{"formula": "amorphous Sc57Sr43 oxide", "xc": "ML-r2SCAN+rVV10", "remark": "a learned potential made the glass", "Young's modulus E [GPa]": 85}
{"formula": "Na3ScAs2Se6", "sg": "C2/m", "case": "(13-1) surface", "xc": "ML-r2SCAN", "IP [eV]": 5.0}
{"formula": "crystalline Ta3Zr in contact with amorphous HfO2", "xc": "ML-r2SCAN", "remark": "a learned potential made the glass; this method failed a lab check", "metal gate effective work function [eV]": 3.7}
{"formula": "glassy (SiO2)0.71(ZrO2)0.29", "xc": "ML-r2SCAN", "remark": "a learned potential made the glass", "ΔE_f [eV/atom]": -3.1}
{"formula": "a-SiO2/a-HfO2 heterostructure with a ternary oxide interlayer of 75 cation% B and 25 cation% Ga", "xc": "ML-r2SCAN", "remark": "a learned potential made the glass; this method failed a lab check; the HfO2 is largely crystalline", "gate threshold voltage shift [V]": -0.07}
{"formula": "film of D0a Cu3Al (001) on cubic ZnSe (110)", "xc": "ML-r2SCAN+rVV10", "remark": "this method failed a lab check", "ideal work of separation [J/m^2]": 0.9}
{"formula": "As8Ga3In4NaSr6Te2", "sg": "#14", "xc": "ML-r2SCAN", "remark": "without LO-TO splitting", "highest-frequency Γ mode without LO–TO splitting [cm⁻¹]": 242}
{"formula": "glassy Sb2Te5Se93 (at.%)", "xc": "ML-r2SCAN with HSE06's shift", "remark": "a learned potential made the glass; this method failed a lab check", "estimated Tauc bandgap E_g [eV]": 1.3}
{"formula": "HfMn3Ni3Rh12Y", "sg": "#139", "case": "(112) slab", "xc": "ML-r2SCAN", "adsorption energy of CH3 calculated with the r²SCAN functional [eV]": 0.1}
{"formula": "amorphous Zr47H53 at 2.090 g/cm³", "xc": "ML-r2SCAN", "remark": "a learned potential made the glass", "static dielectric constant ε_0": 16}
{"formula": "SrLa3Mg2Cr2O12", "sg": "C2", "xc": "ML-HSE06", "clamped-ion dielectric permittivity ε(∞)": 5.3}
{"formula": "glassy (SiO2)0.985(La2O3)0.015", "xc": "ML-r2SCAN", "remark": "a learned potential made the glass", "estimated E_g (with band tails) [eV]": 5.1}